# Surrogate-model predictions for known or invented materials (not calculations)

[ML-HSE06+SOC] InGaAs (In content 18.75%)/Al0.6875Ga0.3125As0.75P0.25 heterojunction grown on GaAs0.875P0.125(001) (remark: this method failed a lab check): band offset VBM(In0.1875Ga0.8125As) − VBM(Al0.6875Ga0.3125As0.75P0.25) = 0.60 eV
[ML-HSE06+SOC] In0.1875Al0.75Ga0.0625As0.375P0.625/InAlAs (In content 56.25%) heterojunction grown on InP(001) (remark: this method failed a lab check): band offset VBM(In0.1875Al0.75Ga0.0625As0.375P0.625) − VBM(In0.5625Al0.4375As) = -0.20 eV
[ML-HSE06+SOC] In0.5625Al0.375Ga0.0625As/Al0.625Ga0.375As0.4375Sb0.5625 on InP(001) (remark: this method failed a lab check): band offset VBM(In0.5625Al0.375Ga0.0625As) − VBM(Al0.625Ga0.375As0.4375Sb0.5625) = -0.40 eV
[ML-HSE06+SOC] SiSn (Sn content 9.375%)/AlAs0.5P0.4375Sb0.0625 heterojunction grown on Al0.875Ga0.125P(001) (remark: this method failed a lab check): band offset VBM(Si0.90625Sn0.09375) − VBM(AlAs0.5P0.4375Sb0.0625) = 0.53 eV
[ML-HSE06+SOC] In0.6875Ga0.3125As0.6875Sb0.3125/gallium phosphide heterojunction grown on InP0.5Sb0.5(110) (remark: this method failed a lab check): band offset VBM(In0.6875Ga0.3125As0.6875Sb0.3125) − VBM(GaP) = 0.13 eV
[ML-HSE06+SOC] CdSe0.875Te0.125/Al0.5625Ga0.4375Sb on Zn0.5625Cd0.4375Te(110) (remark: this method failed a lab check): band offset VBM(CdSe0.875Te0.125) − VBM(Al0.5625Ga0.4375Sb) = -1.14 eV
[ML-HSE06+SOC] In0.5625Al0.4375As0.875Sb0.125/AlGaSb (Al content 62.5%) heterojunction grown on InSb(001) (remark: this method failed a lab check): band offset VBM(In0.5625Al0.4375As0.875Sb0.125) − VBM(Al0.625Ga0.375Sb) = -0.14 eV
[ML-HSE06+SOC] AlGaAs (Al content 75%)/In0.4375Al0.4375Ga0.125As0.3125P0.6875 heterojunction grown on AlAs0.6875Sb0.3125(110) (remark: this method failed a lab check): band offset VBM(Al0.75Ga0.25As) − VBM(In0.4375Al0.4375Ga0.125As0.3125P0.6875) = 0.14 eV
[ML-HSE06+SOC] InAs0.125P0.875/GaAs0.4375P0.1875Sb0.375 on AlP0.3125Sb0.6875(001) (remark: this method failed a lab check): band offset VBM(InAs0.125P0.875) − VBM(GaAs0.4375P0.1875Sb0.375) = -0.69 eV
[ML-HSE06+SOC] GaAs/Al0.375Ga0.625As on In0.125Al0.875As(110) (remark: this method failed a lab check): band offset VBM(GaAs) − VBM(Al0.375Ga0.625As) = 0.22 eV
[ML-HSE06+SOC] Ge0.9375Sn0.0625/Si0.8125Ge0.1875 on Si(001) (remark: this method failed a lab check): band offset VBM(Ge0.9375Sn0.0625) − VBM(Si0.8125Ge0.1875) = 1.00 eV
[ML-HSE06+SOC] In0.375Ga0.625As0.375Sb0.625/Hg0.625Mg0.375Se on GaSb(001) (remark: this method failed a lab check): band offset VBM(In0.375Ga0.625As0.375Sb0.625) − VBM(Hg0.625Mg0.375Se) = 1.01 eV
[ML-HSE06+SOC] InAsP (P content 62.5%)/InAlAs (In content 68.75%) heterojunction grown on InAs(110) (remark: this method failed a lab check): band offset VBM(InAs0.375P0.625) − VBM(In0.6875Al0.3125As) = -0.09 eV
[ML-HSE06+SOC] indium phosphide/Si0.875Ge0.0625Sn0.0625 heterojunction grown on Si0.6875Ge0.3125(001) (remark: this method failed a lab check): band offset VBM(InP) − VBM(Si0.875Ge0.0625Sn0.0625) = -0.08 eV
[ML-HSE06+SOC] AlGaAs (Al content 37.5%)/In0.25Al0.6875Ga0.0625As heterojunction grown on GaAs(110) (remark: this method failed a lab check): band offset VBM(Al0.375Ga0.625As) − VBM(In0.25Al0.6875Ga0.0625As) = 0.04 eV
[ML-HSE06+SOC] InGaAs (In content 68.75%)/zinc telluride heterojunction grown on Ge(110) (remark: this method failed a lab check): band offset VBM(In0.6875Ga0.3125As) − VBM(ZnTe) = -0.04 eV
[ML-HSE06+SOC] MgSe/In0.9375Ga0.0625As0.5625P0.4375 on Ge(110) (remark: this method failed a lab check): band offset VBM(MgSe) − VBM(In0.9375Ga0.0625As0.5625P0.4375) = -1.85 eV
[ML-HSE06+SOC] AlSb/In0.1875Al0.5Ga0.3125As on In0.375Ga0.625As(110) (remark: this method failed a lab check): band offset VBM(AlSb) − VBM(In0.1875Al0.5Ga0.3125As) = 0.83 eV
[ML-HSE06+SOC] Al0.875Ga0.125As0.625Sb0.375/Zn0.5Mg0.5Se on InP(001) (remark: this method failed a lab check): band offset VBM(Al0.875Ga0.125As0.625Sb0.375) − VBM(Zn0.5Mg0.5Se) = 1.43 eV
[ML-HSE06+SOC] AlAsSb (Sb content 75%)/Al0.625Ga0.375As0.375Sb0.625 heterojunction grown on Al0.625Ga0.375Sb(001) (remark: this method failed a lab check): band offset VBM(AlAs0.25Sb0.75) − VBM(Al0.625Ga0.375As0.375Sb0.625) = -0.16 eV
[ML-HSE06+SOC] In0.5Ga0.5As0.375P0.625/AlAsP (P content 31.25%) heterojunction grown on In0.125Ga0.875As(001) (remark: this method failed a lab check): band offset VBM(In0.5Ga0.5As0.375P0.625) − VBM(AlAs0.6875P0.3125) = 0.37 eV
[ML-HSE06+SOC] HgMgSe (Hg content 56.25%)/In0.5625Ga0.4375P0.375Sb0.625 heterojunction grown on CdS0.125Se0.875(110) (remark: this method failed a lab check): band offset VBM(Hg0.5625Mg0.4375Se) − VBM(In0.5625Ga0.4375P0.375Sb0.625) = -1.11 eV
[ML-HSE06+SOC] Al0.375Ga0.625As0.75P0.25/silicon heterojunction grown on InP(001) (remark: this method failed a lab check): band offset VBM(Al0.375Ga0.625As0.75P0.25) − VBM(Si) = -0.12 eV
[ML-HSE06+SOC] In0.625Ga0.375P/AlAs0.125P0.25Sb0.625 on InP(001) (remark: this method failed a lab check): band offset VBM(In0.625Ga0.375P) − VBM(AlAs0.125P0.25Sb0.625) = -0.36 eV
[ML-HSE06+SOC] MgZnO (Mg content 12.5%)/CdZnO (Cd content 6.25%) heterojunction grown on ZnO(10−10) (remark: this method failed a lab check): band offset VBM(Mg0.125Zn0.875O) − VBM(Cd0.0625Zn0.9375O) = -0.13 eV
[ML-HSE06+SOC] Hg0.1875Zn0.25Cd0.4375Mg0.125Te/MgSeTe (Te content 87.5%) heterojunction grown on CdTe(001) (remark: this method failed a lab check): band offset VBM(Hg0.1875Zn0.25Cd0.4375Mg0.125Te) − VBM(MgSe0.125Te0.875) = 0.72 eV
[ML-HSE06+SOC] In0.6875Ga0.3125As/In0.375Al0.625Sb on InAs(001) (remark: this method failed a lab check): band offset VBM(In0.6875Ga0.3125As) − VBM(In0.375Al0.625Sb) = -0.40 eV
[ML-HSE06+SOC] HgZnSe (Hg content 56.25%)/HgMgSe (Hg content 18.75%) heterojunction grown on GaSb(001) (remark: this method failed a lab check): band offset VBM(Hg0.5625Zn0.4375Se) − VBM(Hg0.1875Mg0.8125Se) = 0.71 eV
[ML-HSE06+SOC] InAlAs (In content 56.25%)/In0.375Ga0.625As0.5625Sb0.4375 heterojunction grown on InP(001) (remark: this method failed a lab check): band offset VBM(In0.5625Al0.4375As) − VBM(In0.375Ga0.625As0.5625Sb0.4375) = -0.72 eV
[ML-HSE06+SOC] SiGe (Ge content 65.625%)/SiGe (Ge content 12.5%) heterojunction grown on Si0.5Ge0.5(001) (remark: this method failed a lab check): band offset VBM(Si0.34375Ge0.65625) − VBM(Si0.875Ge0.125) = 0.37 eV
[ML-HSE06+SOC] In0.1875Al0.25Ga0.5625As0.375P0.625/InAlP (In content 37.5%) heterojunction grown on GaAs(001) (remark: this method failed a lab check): band offset VBM(In0.1875Al0.25Ga0.5625As0.375P0.625) − VBM(In0.375Al0.625P) = 0.42 eV
[ML-HSE06+SOC] InSb/MgSe0.0625Te0.9375 on In0.8125Al0.1875Sb(001) (remark: this method failed a lab check): band offset VBM(InSb) − VBM(MgSe0.0625Te0.9375) = 1.47 eV